ML estimates for real and hypothetical materials (not first-principles results):

crystal, symmetry, case, method, result
Sc4Lu3Se(201) surface, "Cmmm, #65", -, ML-r²SCAN, r²SCAN ΔE_ads(O) -3.88 eV
ZnPbO3, P63/mmc, (10-10) surface, ML-RPBE, DFT-RPBE adsorption energy E_ads of H -1.19 eV
Sc2Cr4Sb5, Ibam, (001) surface, an ML model of the study of adsorption in HSE06+D4 (starting from r2SCAN's structures), energy of adsorption of sulfur from D4-corrected HSE06 -1.72 eV
AgCuZnNbS4(120) surface, "P2_1/c, #14", -, an ML model of the study of adsorption in HSE06+D4 (starting from r2SCAN's structures), energy of adsorption of oxygen from D4-corrected HSE06 0.59 eV
LaZnSi3(001) surface, "I4mm, #107", -, an ML model of the study of adsorption in HSE06+D4 (starting from r2SCAN's structures), energy of adsorption of hydrogen from D4-corrected HSE06 -0.33 eV
Fe2Ni2Ir(001) surface, "Cmcm, #63", -, ML-RPBE, RPBE adsorption energy of OH -0.19 eV
Dy3Er2S6(31-1) surface, "C2/m, #12", -, an ML model of the study of adsorption in HSE06 (starting from r2SCAN's structures), N adsorption energy (HSE06) 0.59 eV
Ba7Gd14Sc14VO9, P4/mmm, (001) surface, ML-RPBE, RPBE adsorption energy of CH3 0.47 eV
Ta6Ir16Si7(311) surface, "Fm-3m, #225", -, ML-r²SCAN, r²SCAN ΔE_ads(F) -2.00 eV
Mn3Fe10Au3N14(10-11) surface, "R-3m, #166", -, ML-RPBE, DFT-RPBE adsorption energy E_ads of Cl -0.71 eV
Ta3V3B4(113) surface, "Amm2, #38", -, ML-r²SCAN, r²SCAN ΔE_ads(F) -2.26 eV
Mn3SiC(010) surface, "Cmcm, #63", -, ML-RPBE, DFT-RPBE adsorption energy E_ads of S -1.54 eV